Learned estimates of DFT results for possibly hypothetical materials (not simulated directly):

Crystal & Space group & System & Theory & Remark & Result \\
\hline
In2Ti2O7 & C2/m & (110)-oriented surface & an ML model of the study of adsorption in HSE06 (starting from r2SCAN's structures) & - & adsorption energy of H by HSE06 0.14 eV \\
Mg2Zn2SiSe3 & C2 & - & ML-HSEsol & without LO-TO splitting & top optical phonon 410 cm-1 \\